{"compound": "SnCuOS", "space_group": "P4/nmm", "method": "ML-r2SCAN", "remark": "without LO-TO splitting", "highest optical phonon frequency at Γ [cm⁻¹]": 494}
{"compound": "PaNiCsPo3", "space_group": "C222", "method": "ML-HSE06", "estimated bandgap [eV]": 1.1}
{"compound": "Mo4Bi2AgNaO16", "space_group": "Cm", "method": "ML-r2SCAN", "incompressibility [GPa]": 58}
{"compound": "PbAu2Y2", "space_group": "P4/mbm", "method": "ML-r2SCAN", "estimated bandgap [eV]": 0.0}
{"compound": "Na3SiMo3S6O3", "space_group": "P-6m2", "system": "Cl on S's site", "method": "ML-HSE06", "remark": "further charges may be stable", "(+1/0) CTL above the VBM [eV]": 1.0}
{"compound": "LaScO3", "space_group": "R-3c", "method": "ML-r2SCAN0", "high-frequency dielectric constant": 4.1}
{"compound": "CrCaNaH6", "space_group": "F-43m", "method": "ML-r2SCAN", "average electron effective mass [m₀]": 0.9}
{"compound": "Mn2FeGaO6", "space_group": "P1", "method": "ML-r2SCAN+U", "remark": "without LO-TO splitting", "highest optical phonon frequency at Γ [cm⁻¹]": 647}
{"compound": "Tc solute in Cu at 750 K", "method": "ML-r2SCAN", "intergranular segregation free energy [eV]": -0.3}
{"compound": "Au5AlSc3Mg4", "space_group": "P4/mmm", "method": "ML-r2SCAN", "remark": "without LO-TO splitting", "highest optical phonon frequency at Γ [cm⁻¹]": 289}
{"compound": "Ag", "space_group": "P63/mmc", "system": "dilute Si solute", "method": "ML-r2SCAN", "ΔH_sol (elemental solute reference) [eV]": 0.8}
{"compound": "Ga(010) on a wurtzite-structured ZnO(11−20) substrate", "method": "ML-r2SCAN+rVV10 with HSE06 band edges", "n-SBH [eV]": -0.1}
{"compound": "(101) Ni2FeCr9Hf4Tb2 surface", "space_group": "I4/mmm", "method": "ML-r2SCAN", "workfunction [eV]": 3.6}
{"compound": "NiTaSi", "space_group": "F-43m", "method": "ML-PBEsol", "bulk resistivity at room temperature [μΩ-cm]": 69}
{"compound": "IrIn48W23", "space_group": "Pm", "method": "ML-r2SCAN", "estimated bandgap [eV]": 0.0}
{"compound": "RbSi3AlP4", "space_group": "P2_1/m", "method": "ML-vdW-DF-cx", "estimated bandgap [eV]": 1.2}
{"compound": "Co3Ga26U8", "space_group": "Fmm2", "method": "ML-r2SCAN", "incompressibility [GPa]": 93}
{"compound": "Mo12CrFe7O48", "space_group": "Cm", "method": "ML-r2SCAN+U", "average electron effective mass [m₀]": 20}
{"compound": "(110) Bi3NbP5O19 surface", "space_group": "I4_1/a", "system": "from the bulk band edges", "method": "ML-r2SCAN", "IP [eV]": 5.0}
{"compound": "crystalline Nb3Al on amorphous Al2O3 with 7 O/nm² between them", "method": "ML-r2SCAN", "remark": "a learned potential made the glass; this method failed a lab check", "Φm,eff [eV]": 4.2}
{"compound": "Ga6S7", "space_group": "P21/m", "method": "ML-r2SCAN", "estimated bandgap [eV]": 0.8}
{"compound": "(01-12) IrRh2Sc4 surface", "space_group": "R-3m", "method": "ML-r2SCAN", "workfunction [eV]": 3.1}
{"compound": "Ca5Lu14Ga6O35", "space_group": "Cc", "system": "Zn on Lu's site", "method": "ML-DD-RSH-CAM", "remark": "further charges may be stable", "acceptor ionization energy (0/-1) [eV]": 2.1}
{"compound": "cadmium niobate", "space_group": "C2/c", "method": "ML-r2SCAN", "hole effective mass [m₀]": 2.9}
{"compound": "(001) BeK2Si4O10 surface", "space_group": "P2_1/c", "method": "ML-r2SCAN", "IP [eV]": 5.8}
{"compound": "melt-quenched amorphous strontium silicon tantalum oxynitride (Si/(Sr+Si+Ta) = 0.31, Ta/(Sr+Si+Ta) = 0.13, N/(N+O) = 0.15)", "method": "an ML model of a learned potential", "density [g cm⁻³]": 4.5}
{"compound": "LuSi/Ga2AsP(001) stack", "method": "ML-r2SCAN", "specific interfacial energy [J/m2]": -0.3}
{"compound": "Sc11Sn6SbPt", "space_group": "P4mm", "method": "ML-r2SCAN+rVV10", "incompressibility [GPa]": 79}
{"compound": "BaLaThCu3Sb4", "space_group": "Cc", "method": "ML-HSE06", "estimated bandgap [eV]": 0.6}
{"compound": "zirconium", "space_group": "P6_3/mmc", "system": "dilute As impurity", "method": "ML-r2SCAN", "ΔH_sol (elemental solute reference) [eV]": -1.4}
{"compound": "PdPuBa8RbS5", "space_group": "P2_1/m", "method": "ML-r2SCAN+rVV10", "formation energy from the elements [eV atom⁻¹]": -1.6}
{"compound": "Ag5Ba", "space_group": "P6/mmm", "method": "ML-r2SCAN", "shear modulus of elasticity [GPa]": 19}